Estimated by a model fitted to DFT

{"compound": "Co₂FeAl(110) (Fm-3m)/ZnGa₂O₄(110) (Fd-3m) stack", "method": "surrogate r2SCAN+rVV10", "remark": "this method failed a lab check: work of separation", "work of interfacial separation [J m-2]": 1.77}
{"compound": "Na(110) (Im-3m)/CuInS₂(110) (I-42d) stack", "method": "surrogate r2SCAN+rVV10", "remark": "this method failed a lab check: work of separation", "work of interfacial separation [J m-2]": 1.26}
{"compound": "Pnma MoO3(100) on R-3m RbLaO2(0001)", "method": "surrogate r2SCAN+rVV10", "work of interfacial separation [J m-2]": 0.61}
{"compound": "Fd-3m ZrW2(110) on Pnma Ir2Si(001)", "method": "surrogate r2SCAN+rVV10", "work of interfacial separation [J m-2]": 5.81}
{"compound": "Ti₂N(110) (P4₂/mnm)/NbO₂(100) (I4₁/a) stack", "method": "surrogate r2SCAN+rVV10", "remark": "this method failed a lab check: work of separation", "work of interfacial separation [J m-2]": 4.14}
{"compound": "Ir₃Si₄(100) (Pnma)/RbHoSe₂(0001) (R-3m) stack", "method": "surrogate r2SCAN+rVV10", "remark": "this method failed a lab check: work of separation", "work of interfacial separation [J m-2]": 0.33}
{"compound": "NbSi₂(10-10) (P6₂22)/Nb₂O₅(001) (C2/c) stack", "method": "surrogate r2SCAN+rVV10", "remark": "this method failed a lab check: work of separation", "work of interfacial separation [J m-2]": 1.79}
{"compound": "SrZrO₃(100) (Pm-3m)/YSF(10-10) (P6₃/mmc) stack", "method": "surrogate r2SCAN+rVV10", "work of interfacial separation [J m-2]": 0.73}
{"compound": "Y-terminated aluminium diboride-structured YB₂(11−21) covered by Pb(111)", "method": "surrogate r2SCAN+rVV10", "remark": "this method has passed no lab check, and failed one on pairs that react", "work of separation (WoS) [J m-2]": 1.47}
{"compound": "YbIn(100) (Pm-3m)/ZrB₁₂(100) (Fm-3m) stack", "method": "surrogate r2SCAN+rVV10", "work of interfacial separation [J m-2]": 2.94}
{"compound": "CuSe₂(101) (Pnnm)/CaCl₂(010) (Pnnm) stack", "method": "surrogate r2SCAN+rVV10", "remark": "this method failed a lab check: work of separation", "work of interfacial separation [J m-2]": 0.26}
{"compound": "CoB(110) (Pnma)/PtGeSe(010) (Pca2₁) stack", "method": "surrogate r2SCAN+rVV10", "remark": "this method failed a lab check: work of separation", "work of interfacial separation [J m-2]": 1.99}
{"compound": "YH₂(110) (Fm-3m)/PdTe(10-10) (P6₃/mmc) stack", "method": "surrogate r2SCAN+rVV10", "work of interfacial separation [J m-2]": 1.78}
{"compound": "TaN(10-11) (P-62m)/MnIr(112) (P4/mmm) stack", "method": "surrogate r2SCAN+rVV10", "work of interfacial separation [J m-2]": 3.31}
{"compound": "I4/mcm Mo5Ge3(101) on Pm-3m BaMoO3(111)", "method": "surrogate r2SCAN+rVV10", "work of interfacial separation [J m-2]": 3.24}
{"compound": "Cu₂SnTe₃(010) (Imm2)/TiAlN₂(001) (P4/mmm) [rock salt (100)] stack", "method": "surrogate r2SCAN+rVV10", "work of interfacial separation [J m-2]": 1.06}
{"compound": "P4/mcc NbTe4(100) on R-3m TlErS2(0001)", "method": "surrogate r2SCAN+rVV10", "remark": "this method failed a lab check: work of separation", "work of interfacial separation [J m-2]": 0.23}
{"compound": "Li(110) on Ta-ended TaN(0001) (tungsten carbide structure)", "method": "surrogate r2SCAN+rVV10", "remark": "this method has passed no lab check, and failed one on pairs that react", "work of separation (WoS) [J m-2]": 2.66}
{"compound": "TaNi₃(001) (Pmmn)/CdSe(10-10) (P6₃mc) stack", "method": "surrogate r2SCAN+rVV10", "remark": "this method failed a lab check: work of separation", "work of interfacial separation [J m-2]": 1.79}
{"compound": "Cu₃VS₄(100) (P-43m)/PrN(100) (Fm-3m) stack", "method": "surrogate r2SCAN+rVV10", "work of interfacial separation [J m-2]": 1.26}
{"compound": "ZrSi(111) (Cmcm)/NbSi₂(0001) (P6₂22) stack", "method": "surrogate r2SCAN+rVV10", "work of interfacial separation [J m-2]": 3.15}
{"compound": "RhTe(10-10) (P6₃/mmc)/MgTe₂(110) (Pa-3) stack", "method": "surrogate r2SCAN+rVV10", "remark": "this method failed a lab check: work of separation", "work of interfacial separation [J m-2]": 0.79}
{"compound": "ZrH₂(112) (I4/mmm)/Cu₃TaTe₄(110) (P-43m) stack", "method": "surrogate r2SCAN+rVV10", "remark": "this method failed a lab check: work of separation", "work of interfacial separation [J m-2]": 1.17}
{"compound": "Pm-3m ErMg(100) on Pm-3m ZrRu(100)", "method": "surrogate r2SCAN+rVV10", "work of interfacial separation [J m-2]": 3.85}